{"formula": "melt-quenched amorphous lead niobium aluminum oxynitride (Nb/(Pb+Nb+Al) = 0.43, Al/(Pb+Nb+Al) = 0.06, N/(N+O) = 0.37)", "xc": "ML-r2SCAN+rVV10", "remark": "a learned potential made the glass", "Young's modulus [GPa]": 60}
{"formula": "melt-quenched amorphous Te₀.₅₃Zr₀.₂₈Ca₀.₁₉O₁.₈₁", "xc": "ML-r2SCAN+rVV10", "remark": "a learned potential made the glass", "Young's modulus [GPa]": 57}
{"formula": "melt-quenched amorphous yttrium silicon zirconium oxynitride (Si/(Y+Si+Zr) = 0.1, Zr/(Y+Si+Zr) = 0.08, N/(N+O) = 0.28)", "xc": "ML-r2SCAN+rVV10", "remark": "a learned potential made the glass", "Young's modulus [GPa]": 112}
{"formula": "amorphous Hf45In42Si13 oxide", "xc": "ML-r2SCAN+rVV10", "remark": "a learned potential made the glass", "Young's modulus [GPa]": 116}
{"formula": "amorphous As50Sb18Te22Se10", "xc": "ML-r2SCAN+rVV10", "remark": "a learned potential made the glass", "Young's modulus [GPa]": 24.0}
{"formula": "amorphous Al35Nb32Ti26Ge7 oxide", "xc": "ML-r2SCAN+rVV10", "remark": "a learned potential made the glass", "Young's modulus [GPa]": 106}
{"formula": "amorphous Ge48Te39La13 oxide", "xc": "ML-r2SCAN+rVV10", "remark": "a learned potential made the glass", "Young's modulus [GPa]": 54}
{"formula": "melt-quenched amorphous Si₀.₅₄Fe₀.₃₅B₀.₁₁", "xc": "ML-r²SCAN", "remark": "a learned potential made the glass; the modulus is about 15% above a fully relaxed glass's", "Young's modulus [GPa]": 166}
{"formula": "melt-quenched amorphous Sn₀.₆₆Nb₀.₂₁In₀.₁₃O₂.₀₄", "xc": "ML-r2SCAN+rVV10", "remark": "a learned potential made the glass", "Young's modulus [GPa]": 116}
{"formula": "melt-quenched amorphous Si₀.₇₉B₀.₁₆Co₀.₀₅", "xc": "ML-r²SCAN", "remark": "a learned potential made the glass; the modulus is about 15% above a fully relaxed glass's", "Young's modulus [GPa]": 105}
{"formula": "amorphous Ni55Si20Zr16Al9", "xc": "ML-r²SCAN", "remark": "a learned potential made the glass; the modulus is about 15% above a fully relaxed glass's", "Young's modulus [GPa]": 137}
{"formula": "amorphous Mg67N33 oxynitride with 14% N", "xc": "ML-r2SCAN+rVV10", "remark": "a learned potential made the glass", "Young's modulus [GPa]": 97}
{"formula": "melt-quenched amorphous B₀.₅₉In₀.₄₁O₁.₅", "xc": "ML-r2SCAN+rVV10", "remark": "a learned potential made the glass", "Young's modulus [GPa]": 78}
{"formula": "amorphous Ta82B10Si8 oxynitride with 15% N", "xc": "ML-r2SCAN+rVV10", "remark": "a learned potential made the glass", "Young's modulus [GPa]": 101}
{"formula": "melt-quenched amorphous Sn₀.₅₃Ta₀.₃₁Ba₀.₁₆O₂", "xc": "ML-r2SCAN+rVV10", "remark": "a learned potential made the glass", "Young's modulus [GPa]": 94}
{"formula": "melt-quenched amorphous P₀.₄₂La₀.₄₂Si₀.₁₆O₂", "xc": "ML-r2SCAN+rVV10", "remark": "a learned potential made the glass", "Young's modulus [GPa]": 62}